ML estimates for real and hypothetical materials

We ran ML-DFT (r2SCAN) on tetragonal MnIrAl2 (space group I4/mmm) and found that its plasma energy ħω_p is 3.7 eV.

We ran ML-r2SCAN with hybrid band edges on the a-Si0.9Y0.1O1.95/4H-SiC interface (remark: a learned potential made the glass; this method failed a lab check) and found that its electron injection barrier is 2.7 eV.

We ran ML-r2SCAN+rVV10 on Pm-3m ScPt3(100) on Pnma NiGe(001), fit 3 (remark: this method failed a lab check) and found that its interface separation energy is 3.4 J/m^2.

We ran ML-r2SCAN with HSE06 band edges on the In2AsP(001)–VPt3 interface (remark: this method failed a lab check) and found that its Schottky barrier height for electrons is 0.0 eV.

When the CdSeTe (Te content 93.75%)/HgMgTe (Hg content 56.25%) interface, pseudomorphic on CdTe(001) is calculated with ML-HSE06 + SOC (remark: this method failed a lab check), the VBO (CdSe0.0625Te0.9375 relative to Hg0.5625Mg0.4375Te) is 0.0 eV.

We ran ML-r2SCAN+rVV10 on the (10-12) surface of Ga2Ge2SeS (space group P3m1) and found that its γ_surf is 0.9 J/m^2.

We ran ML-r2SCAN with HSE06's shift on 51.5Al2O3·42.7La2O3·5.8HfO2 glass (remark: a learned potential made the glass; this method failed a lab check) and found that its predicted band gap energy by the Tauc method is 5.7 eV.

When triclinic C2H6PrN9OTe (space group P-1) is calculated with ML-r2SCAN+rVV10, the bulk modulus B is 26 GPa.

When the hexagonal Zr5SrCo3(11-22) surface (space group P6_3/mcm) is calculated with ML-DFT (r2SCAN), the electron work function is 3.2 eV.

We ran ML-DFT (r2SCAN) on tetragonal TiAl2Ga5GeC4 (space group P4_2/mmc) and found that its formation enthalpy is 0.0 eV/atom.

We ran ML-r2SCAN with HSE06 band edges on a native Sn interstitial (Sn_i) in tetragonal MgSnAs2 (space group I-42d) (at the chemical potential limit most favorable to the defect) (remark: further charges may be stable) and found that its ΔH_f (E_F = E_VBM + E_g/2) is 2.5 eV.

When amorphous P45Sr29Ge26 oxide is calculated with ML-r2SCAN+rVV10 (remark: a learned potential made the glass), the Young's modulus E is 50 GPa.